Properties predicted by machine learning for materials that may not exist

With ML-r²SCAN, we obtain for WB2 in contact with InGaAs2(110) a γ_int of 1.80 J m⁻².

Calculations on RhO2 in contact with 4H-SiC(000-1) with ML-r²SCAN yield a γ_int of -4.62 J m⁻².

Calculations on Hf5Si3 in contact with CdTe(110) with ML-r²SCAN yield a γ_int of 0.77 J m⁻².

Calculations on HfSi2 on GaP(001) with ML-r²SCAN yield a γ_int of 0.25 J m⁻².

Calculations on MgAg in contact with 4H-SiC(000-1) with ML-r²SCAN yield a γ_int of 1.84 J m⁻².

With ML-r²SCAN, we obtain for ZrMo2 in contact with Si(100) a γ_int of -0.12 J m⁻².

Calculations on NiGe in contact with BAs(001) with ML-r²SCAN yield a γ_int of 1.07 J m⁻².

With ML-r²SCAN, we obtain for Rh2Sn on 6H-SiC(0001) a γ_int of 0.75 J m⁻².

Calculations on Zr5Ge3 on β-Ga2O3(001) with ML-r²SCAN yield a γ_int of -2.10 J m⁻².

Calculations on Ti3Ga on InAlP2(001) with ML-r²SCAN yield a γ_int of -0.38 J m⁻².

Calculations on ErBi in contact with diamond(111) with ML-r²SCAN yield a γ_int of 3.24 J m⁻².

With ML-r²SCAN, we obtain for FeSn on AlGaAs2(001) a γ_int of 1.39 J m⁻².

Calculations on Ti3Au in contact with Si(111) with ML-r²SCAN yield a γ_int of -0.05 J m⁻².

With ML-r²SCAN, we obtain for CaSi in contact with BP(110) a γ_int of 0.69 J m⁻².

With ML-r²SCAN, we obtain for YGe in contact with ZnS(110) a γ_int of -1.34 J m⁻².

With ML-r²SCAN, we obtain for LaPd5 on ZnSe(110) a γ_int of -0.10 J m⁻².

Calculations on WN in contact with ZnO(0001) with ML-r²SCAN yield a γ_int of -1.50 J m⁻².

With ML-r²SCAN, we obtain for LaH2 on 3C-SiC(001) a γ_int of 1.52 J m⁻².

Calculations on NbIr3 in contact with InAlP2(001) with ML-r²SCAN yield a γ_int of 0.83 J m⁻².

With ML-r²SCAN, we obtain for Mg on CdTe(110) a γ_int of -0.39 J m⁻².

Calculations on LaPb3 in contact with InGaAs2(001) with ML-r²SCAN yield a γ_int of -0.15 J m⁻².

Calculations on ZrCu5 in contact with SiGe(100) with ML-r²SCAN yield a γ_int of 0.38 J m⁻².

With ML-r²SCAN, we obtain for ScCu2Ga in contact with Si(100) a γ_int of 0.37 J m⁻².

Calculations on CuAl2 in contact with InGaP2(001) with ML-r²SCAN yield a γ_int of 0.59 J m⁻².

With ML-r²SCAN, we obtain for Al on InGaP2(110) a γ_int of 0.39 J m⁻².

Calculations on Hf5Si3 in contact with Si(110), with Pt segregation with ML-r²SCAN yield a γ_int of 0.33 J m⁻².

Calculations on Os in contact with H-terminated diamond(111) with ML-r²SCAN yield a γ_int of 2.56 J m⁻².

With ML-r²SCAN, we obtain for PtGa2 in contact with 4H-SiC(000-1) a γ_int of 1.59 J m⁻².

With ML-r²SCAN, we obtain for TiC in contact with 4H-SiC(0001) a γ_int of 1.15 J m⁻².

Calculations on WC on AlGaN2(10-10) with ML-r²SCAN yield a γ_int of 3.46 J m⁻².

Calculations on Nb6C5 in contact with SiGe(110) with ML-r²SCAN yield a γ_int of 1.05 J m⁻².

Calculations on PtSn2 on O-terminated diamond(001) with ML-r²SCAN yield a γ_int of -1.40 J m⁻².